Machine-learning estimates, not calculations

compound  space group  system  method  remark  result
orthorhombic hafnium(IV) oxide  No. 29  F_O–S_O center  estimated HSE06 hybrid DFT  shallow levels aren't counted  transition level (5+/7+) below Ec 5.34 eV
hexagonal carborundum  No. 186  Si-vacancy-assisted migration of Si-site Co, 4H, singly positive  surrogate HSE06 hybrid DFT  -  migration barrier 5.62 eV
alpha-Al2O3  R-3c  C on O's site next to Nb on Al's site  surrogate HSE06 hybrid DFT  shallow levels aren't counted  transition level (6+/8+) above Ev 0.6 eV